Estimates, from a fitted model

For each compound: ML-estimated energy gap [electron volts]; ML-estimated thermal conductivity [W/(m K)]
Nd2Pb2S7 | 1.45 0.76
LiZr1.21W0.79O6 | 3.79 3.01
V3Ga0.99Al0.01Se6 | 0.30 2.15
LaFeAs0.96P0.04O | 0.37 3.59
Cd0.9Mn0.1S | 2.56 3.86
KCdAuS2 | 2.73 0.93
ordered Cd0.25Hg0.75Te | 0.13 1.07
Sm2CuAgSe4 | 1.60 0.76
Cu2GeSe0.29S2.71 | 1.54 1.36
Lu0.85Bi0.15PO4 | 5.61 2.99
Ti0.11W0.89S2 | 1.66 34.6
BaLi2Te4Ge | 1.20 1.13
Nb0.14Pb0.86S3P | 2.21 0.80
AgErPdS3 | 1.48 1.03
Sn2SbS1.33Se0.67I3 | 1.56 0.460
LaBr0.75Cl0.25O | 5.40 2.56
GaCuSe0.7S1.3 | 2.15 3.65
AgTbSe2 | 1.69 0.89
I0.6BiBr0.4O | 1.83 0.89
La1.6Ca0.4CoIrO6 | 0.30 2.12
Cd4Te3S | 1.47 2.04
Al0.76In0.24N | 4.03 20.0
BaAlO2F4 | 3.04 2.01
Ca4Cd3SnP6 | 1.42 1.49